# Approximate values from a learned model for known or invented materials

Formula; Functional; Remark; Contact angle [degrees]
K(110) on PtCoO2(01−12) (delafossite structure); ML-r2SCAN+rVV10; this method failed a lab check; 0
TiN(001) on V-ended SrVO3(001) (cubic perovskite structure); ML-r2SCAN+rVV10; this method failed a lab check; 82